Estimates for ideal, clean interfaces

P63/mmc Re(0001) on Fm-3m PbF2(111)
functional: ML-estimated r2SCAN+rVV10
remark: this method failed a lab check: work of separation
work of separation: 0.85 J/m²

Rh(111) on B-ended Mo2B(001) (CuAl2 structure)
functional: ML-estimated r2SCAN+rVV10
remark: this method has passed no lab check, and failed one on pairs that react
work of separation: 5 J/m²

CsCl-type YAg(100)/cubic ZnTe(110) stack
functional: ML-estimated r2SCAN+rVV10
remark: this method failed a lab check: work of separation
work of separation: 1.92 J/m²

P4/nmm PaAs2(001) on P63/mmc Nb2AlC(0001)
functional: ML-estimated r2SCAN+rVV10
work of separation: 3.26 J/m²